Rough figures, taken from calculations and perturbed at random.

Density functional theory with approximate HSE06 (VASP, unrelaxed, k points: 2) puts the segregation energy from the bulk for As for Si in the film (site 1, with 1 Ti and 3 Si as neighbours) at a contact of amorphous Ti0.50Si0.50 on Si, sample 4 at -0.85 eV.
With exchange and correlation described by approximate r²SCAN (VASP, relaxed), the segregation energy from the bulk for the Si/amorphous Ti₀.₅₀Si₀.₅₀ interface (sample 23) with Se in place of Si at site 3 of layer 1 (neighboring atoms: 3 Ti and 3 Si) is about -2.5 eV.
Property: segregation energy from the bulk; system: the Sn-doped a-Ti₀.₃₃Si₀.₆₇/Si contact (sample 4, dopant on Si site 2 in plane 2, with 4 Si neighbors); approximate r²SCAN (VASP, unrelaxed) value: -0.2 eV.
If approximate r²SCAN (VASP, relaxed) is used for Al for Si in plane 2 (site 1, with 4 Si as neighbours) at a contact of amorphous Ti0.50Si0.50 on Si, wide sample 6, the resulting segregation energy from the bulk is about -1.08 eV.
The value we adopt for the approximate HSE06 with spin–orbit coupling segregation energy from the bulk of the Ga-doped a-Co₀.₅₀Si₀.₅₀/Si contact (sample 3, dopant on Si site 1 in plane 3, with 4 Si neighbors) (remark: the film changed) is about -0.75 eV.
Based on approximate r²SCAN (Ansatz, on VASP's structure, k points: 4, spin orbit: False), the segregation energy from the bulk for the Sb-doped a-Mo₀.₃₃Si₀.₆₇/Si contact (sample 2, dopant on Si site 1 in plane 4, with 4 Si neighbors) is estimated at -0.6 eV.
If you need the segregation energy from the bulk for the Se-doped a-Ti₀.₅₀Si₀.₅₀/Si contact (sample 20, dopant on Si site 1 in plane 2, with 4 Si neighbors), approximate r²SCAN (Ansatz, unrelaxed) gives about -0.70 eV.
For the segregation energy from the bulk for the Ge/amorphous Ti₀.₅₀Ge₀.₅₀ interface (sample 1) with P in place of Ge at site 3 of layer 1 (neighboring atoms: 2 Ti and 3 Ge), the approximate r²SCAN (VASP, relaxed) value is about -0.86 eV.
Evaluating the segregation energy from the bulk for the B-doped a-Ti₀.₅₀Si₀.₅₀/Si contact (sample 5, dopant on Si site 1 in plane 5, with 4 Si neighbors) with approximate r²SCAN (VASP, relaxed) gives -0.41 eV.
